Machine-learning estimates (not calculations):

compound  symmetry  theory  polaron-renormalised hole mass [mₑ]
Sr₉In₆As₁₆P₂  Pnnm, #58  ML-r2SCAN+rVV10 and r2SCAN  0.6
Ag₂CdSiS₄  Imm2, #44  ML-r2SCAN  1.3